Cu₄Bi₂O (P1̄)
functional: ML-r²SCAN+rVV10
enthalpy of formation: -0.19 eV atom⁻¹

Ti₃Tl₃Pd₂O₇ (P31m)
functional: ML-DFT-r2SCAN
enthalpy of formation: -2.05 eV atom⁻¹

Lu₂Cu₄O₅ (P2₁/m)
functional: ML-DFT-PBEsol
enthalpy of formation: -1.83 eV atom⁻¹

Ta₆Ti₇Nb₃Ir₈ (Pmm2)
functional: ML-DFT-r2SCAN
enthalpy of formation: -0.70 eV atom⁻¹

C₁₆H₁₈CdN₁₂O₂Se₂ (P1̄)
functional: ML-r²SCAN+rVV10
enthalpy of formation: -0.08 eV atom⁻¹

SeMnIr₆ (R3̄m)
functional: ML-DFT-r2SCAN
enthalpy of formation: -0.01 eV atom⁻¹

Ti₂Ag₃ (Cmcm)
functional: ML-DFT-r2SCAN
enthalpy of formation: 0.03 eV atom⁻¹

CoMoSe₄ (Cm)
functional: ML-r²SCAN+rVV10
enthalpy of formation: -0.45 eV atom⁻¹

Zn₃B₄Pt₂Au₃ (P4/mmm)
functional: ML-DFT-r2SCAN
enthalpy of formation: -0.08 eV atom⁻¹

YIrMo₃Se₁₂ (P312)
functional: ML-HSE06+D3
enthalpy of formation: -0.68 eV atom⁻¹

Ba₂FePaO₆ (P2₁/c)
functional: ML-DFT-r2SCAN
enthalpy of formation: -3.13 eV atom⁻¹

Na₂MgPuF₈ (I4̄m2)
functional: ML-r²SCAN+U
enthalpy of formation: -3.62 eV atom⁻¹

CsSiAsSe (P1̄)
functional: ML-DFT-r2SCAN
enthalpy of formation: -0.76 eV atom⁻¹

BaScS₂ (R3̄m)
functional: ML-r²SCAN+rVV10
enthalpy of formation: -2.21 eV atom⁻¹

Mn₃Co₃Y₂Te (Pn3̄m)
functional: ML-DFT-r2SCAN
enthalpy of formation: -0.25 eV atom⁻¹

BiRhSn₆As₁₆S₄₈ (P1)
functional: ML-r²SCANh
enthalpy of formation: -0.21 eV atom⁻¹

Ta₃TeI₄Br₃ (P3m1)
functional: ML-r²SCAN+rVV10
enthalpy of formation: -0.73 eV atom⁻¹

CuAu₃Ge (P2₁/m)
functional: ML-DFT-r2SCAN
enthalpy of formation: 0.06 eV atom⁻¹

Rb₃SrMg₃ZrBi₂Sb₃ (Pmm2)
functional: ML-r²SCAN+rVV10
enthalpy of formation: -0.68 eV atom⁻¹

Rh6Pd (C2/c)
functional: ML-DFT-r2SCAN
enthalpy of formation: 0.07 eV atom⁻¹

Ca₂Au₃ (Cmcm)
functional: ML-DFT-r2SCAN
enthalpy of formation: -0.79 eV atom⁻¹

MoBO₃ (C2/c)
functional: ML-r²SCAN+U
enthalpy of formation: -2.28 eV atom⁻¹

ZrScGe₆H₈N₁₆ (P1)
functional: ML-DFT-r2SCAN
enthalpy of formation: -0.35 eV atom⁻¹

Ca₂TaN₃ (Cmc2₁)
functional: ML-DFT-r2SCAN
enthalpy of formation: -1.48 eV atom⁻¹

CsGdNi₄Ge₄ (P4/mmm)
functional: ML-DFT-r2SCAN
enthalpy of formation: -0.42 eV atom⁻¹

AcCuAsH (P3m1)
functional: ML-DFT-r2SCAN
enthalpy of formation: -0.91 eV atom⁻¹

Li₂NaCl₃ (Imm2)
functional: ML-DFT-r2SCAN
enthalpy of formation: -2.06 eV atom⁻¹

CdZnTeSe (P3m1)
functional: ML-r²SCAN+rVV10
enthalpy of formation: -0.63 eV atom⁻¹

LaSBr (Pmmn)
functional: ML-DFT-r2SCAN
enthalpy of formation: -2.37 eV atom⁻¹

Mg₈RhAu₂ (C2/m)
functional: ML-DFT-r2SCAN
enthalpy of formation: -0.39 eV atom⁻¹

Sc₂HfInB (P4/mmm)
functional: ML-DFT-r2SCAN
enthalpy of formation: -0.55 eV atom⁻¹

Nd₁₄Cu₂P₆Se₇ (R3̄m)
functional: ML-DFT-r2SCAN
enthalpy of formation: -1.84 eV atom⁻¹